| compound | space group | case | method | remark | charge-state transition level (+/0) referenced to the VBM [eV] |
|---|---|---|---|---|---|
| Ge₃N₄ (germanium nitride) | Fd3̄m | Au incorporated on the N sublattice | ML-HSE06 | further charges may be stable | 1.93 |
| Mg2V2O7 | P21/c | Co on Mg's site | ML-r²SCAN with HSE06 band edges | further charges may be stable | 1.69 |
| ilmenite-type CaSnO3 | - | Ca-site La (LaCa) | ML-HSE06 | further charges may be stable | 4.77 |
| CaIn2O4 | Fd-3m | O-site C (CO) | ML-HSE06 | further charges may be stable | 2.44 |
| KPrMgCdS4 | P3m1 | S vacancy (VS) | ML-DD-RSH-CAM | further charges may be stable; 4f levels left out | 2.42 |
| monazite-type BiAsO4 | - | O-site N (NO) | ML-r²SCAN with HSE06 band edges | further charges may be stable | 0.98 |
| YAl7N8 | Cm | Al-site Co (CoAl) | ML-DD-RSH-CAM | further charges may be stable | 0.73 |
| La2O3 | C2/m | La-site Hf (HfLa) | ML-r²SCAN with HSE06 band edges | further charges may be stable | 4.72 |
| Sr2(NO3)(OH)3 | P-62m | Sr-site Fe (FeSr) | ML-HSE06 | further charges may be stable | 1.92 |
| Au2(SeO3)2(SeO4) | Cmc21 | Au-site Co (CoAu) | ML-r²SCAN+rVV10 with HSE06 band edges | further charges may be stable | 0.77 |
| NbVO5 | C2 | O-site Cl (Cl_O) | ML-r²SCAN with HSE06 band edges | further charges may be stable | 2.80 |
| Zr2N2Se | P63/mmc | Zr-site Nb (NbZr) | ML-r²SCAN with HSE06 band edges | further charges may be stable | 1.21 |
| LiAgAl2Te4 | I-4 | Li-site Pm (PmLi) | ML-HSE06 | further charges may be stable; 4f levels left out | 1.92 |
| Ca2Sc2O5 | C2/m | O vacancy (VO) | ML-HSE06 | further charges may be stable | 4.06 |
| BaGeO3 | R3m | Ge-site In (InGe) | ML-HSE06 | further charges may be stable | 0.25 |
| Bi2S3O9 | P63/m | S-site P (PS) | ML-HSE06 | further charges may be stable | 1.37 |